Throughout this document, values are a machine-learned model's estimates of what the named functional would produce, not calculations or measurements. Some random noise has been added.

If surrogate HSE06 is used for the Ni–Zr complex (Niᵢ–Zrᵢ) in rock-salt magnesia, the resulting pairing energy for neutral defects (energy cost of separating the pair) is 2.1 eV.
Checked the surrogate r²SCAN+rVV10 relaxed work of separation for HfO2(001) (baddeleyite structure) covered first with 13.9 atoms of Zr per square nanometre and then with Ni(111) (remark: this method failed a lab check: a work of adhesion's change between two substrates) and got 2.1 J m-2.
For H on C's site next to interstitial Cl in 3C-SiC (F-43m), we find the surrogate HSE06 binding energy (positive if they attract) (between neutral defects) to be about 5.5 eV.
With exchange and correlation described by surrogate r²SCAN, the segregation energy (best interface site versus semiconductor bulk, negative values favour pile-up) for Hf at an interstitial site in the interfacial region of Pt3Si (cementite type)/Ge(001) (remark: an idealized interface) is -2.39 eV.
The short answer is that the surrogate HSE06 attachment energy (one extra neutral interstitial joining a neutral cluster, positive if bound) for O at an interstitial site trapped by a vacancy with four Si on neighbouring lattice sites in diamond-cubic Ge is 3.0 eV.
If you need the pair dissociation energy (energy needed to split the neutral pair into isolated neutral defects) for a defect pair in 1L-MoSe2 with an empty Se lattice site next to one Sb atom in place of a host Mo atom, surrogate HSE06 gives 2.57 eV.
Modelling one Zr atom in an interstitial position at the interface of ScSn2 on Si(110) (remark: an idealized interface) with surrogate r²SCAN, one finds that the bulk-to-interface transfer energy (dopant energy at the best interface site minus that in the semiconductor) is -1.94 eV.
The table lists the surrogate r²SCAN+rVV10 separation energy per unit area (after relaxation, impurity kept on the side that minimizes the energy) for the Sn(100)/TiSi2(010) (C49 structure) boundary decorated with F impurities at 4.0e14 cm⁻² (remark: this method has passed no lab check, and failed one on pairs that react) as 0.7 J m-2.
Based on surrogate HSE06, the capture energy (drop in energy on adding one neutral interstitial to the neutral cluster) for a complex of one vacancy and three Sb on adjoining lattice sites in Si after capturing the F_i defect is estimated at 2.5 eV.
The predicted pair binding energy (energy released on pairing) for neutral pair from neutral constituents for a niobium-on-silicon substitution adjacent to a selenium-on-germanium substitution in zinc-blende Si₀.₅Ge₀.₅ (an ordered alloy), using surrogate HSE06, is about 1.52 eV.
Property: association energy for neutral pair from neutral constituents (energy cost of separating the pair); system: As on Ga's site next to As on Ga's site in zinc-blende GaP (F-43m); surrogate HSE06 value: 0.9 eV.
Our surrogate r²SCAN estimate of the interfacial dopant segregation energy for the Au/Si(110) interface with Ge substituting for Si (remark: an idealized interface) is about 0.1 eV.
